These calculated values have been blurred a little, so none is exact

Compound; Space group; Case; Functional; Remark; Result
β-Ga2O3; -; nearest-neighbor pair of substitutional N on the O sublattice and a Fe_Ga substitution; approximate HSE06; "the host may rearrange around Fe_Ga–N_O(+5); Fe_Ga–N_O(+5) may not be converged"; binding energy for Fe_Ga(+1) + N_O(+4) → Fe_Ga–N_O(+5) -0.25 eV
w-AlN; -; nearest-neighbor pair of a V_N vacancy and O on the N site; approximate HSE06; -; binding energy (positive if they attract) (between neutral defects) 1.83 eV
InGaZnO4; P2/m; nearest-neighbour configuration of one Al atom in place of a host Ga atom and Sn at a site normally held by Ga, an ordered alloy; approximate HSE06; -; binding energy with pair and constituents neutral 0.3 eV
monoclinic HfO2; -; vacant O site beside substitutional W on the Hf sublattice; approximate HSE06; -; binding energy (positive if they attract) (Fermi level at mid-gap) -0.09 eV